Properties predicted by machine learning for possibly hypothetical materials (not calculations):

* BaNdSi2Te6 [Pmc21, No. 26]: ML-r2SCAN meta-GGA effective mass of electrons 0.6 m_e
* Cd2F10Sr3 [Cmmm, No. 65]: ML-r2SCAN meta-GGA effective mass of electrons 0.6 m_e
* CuNiO6PV [P21/c, No. 14]: ML-r²SCAN+U effective mass of electrons 13 m_e
* Ga4Ge2MgNa5P9 [P21, No. 4]: ML-r2SCAN meta-GGA effective mass of electrons 0.5 m_e